A fitted model's guesses for materials that may not exist (not simulated directly):

Calculations on Hf3Hg4B4 (P-3m1) with ML-DFT (r2SCAN) yield a plasma energy of 4.23 eV. With ML-DFT (r2SCAN), we obtain for Dy₂CuSeO₃ (R-3m, rhombohedral) a plasma energy of 1.98 eV.